# ML estimates for materials that may not exist (not simulated directly)

When Nb3Pd4Sc4 [I-42m, No. 121] is calculated with ML-r2SCAN, the ΔE_f is -0.48 eV atom⁻¹.
When CaHgCdF6 [P-6, No. 174] is calculated with ML-r2SCAN and r2SCAN+rVV10, the ε_inf is 2.89.
We ran ML-HSE06 on LiCaSbO4 [C2/c, No. 15] and found that its ε_inf is 3.19.
We ran ML-r2SCAN+rVV10 on Al4SnC4 [P6_3mc, No. 186] and found that its K_0 is 163 GPa.
When the (001) surface of Sr2Ge (distrontium germanide) [Pnma, No. 62] is calculated with ML-r2SCAN, the E_ad of N using r²SCAN is -0.23 eV.
When Li5ReO6 [C2/m, No. 12] is calculated with ML-HSE06, the estimated electronic band gap is 3.46 eV.
When InGaAs2(100) [zincblende (110)] deposited on Bi2O2Te(103) is calculated with ML-r2SCAN+rVV10 with HSE06 band edges, the VBO (InGaAs2 − Bi2O2Te) is 0.13 eV.
When the In0.1875Ga0.8125P0.8125Sb0.1875/Si1−xGex (x = 0.25) heterojunction on a (001) GaP substrate is calculated with ML-HSE06 + spin-orbit coupling (remark: this method failed a lab check), the VBO (In0.1875Ga0.8125P0.8125Sb0.1875 − Si0.75Ge0.25) is 0.22 eV.
We ran ML-r2SCAN+U on AlRuVO5 [P2_1/c, No. 14] and found that its estimated electronic band gap is 0.28 eV.
We ran an ML model of the study of a defect (r2SCAN, against HSE06's band edges, with one trapped carrier's self-interaction removed) on the point defect Li_{Be} in BeS (beryllium sulfide) [R3m, No. 160] (remark: further charges may be stable) and found that its defect formation energy at mid-gap under the most favorable growth conditions is -0.01 eV.
We ran ML-r2SCAN on the InAlAs2(110)/NiSb2 interface and found that its interface energy E_int is 0.80 J/m2.
When the point defect Al_{Zn} in Cd2ZnS3 [Imm2, No. 44] is calculated with an ML model of the study of a defect (r2SCAN, against HSE06's band edges) (remark: further charges may be stable), the defect formation energy at mid-gap under the most favorable growth conditions is -0.70 eV.
We ran ML-DD-RSH-CAM on the point defect O_{i} in Sr3In2O5Cl2 [Cmc2_1, No. 36] (remark: further charges may be stable) and found that its acceptor ionization energy (0/-1) is 3.14 eV.
We ran ML-r2SCAN+rVV10 on Li4SrBi2 [R-3m, No. 166] and found that its G is 24.1 GPa.
We ran ML-RPBE on the (11-24) surface of RbCuSe [P6_3/mmc, No. 194] and found that its DFT-RPBE adsorption energy E_ads of C is 4.71 eV.
When BaDyCuSe3 [Cmcm, No. 63] is calculated with ML-r2SCAN+rVV10 and PBEsol, the static k value is 15.4.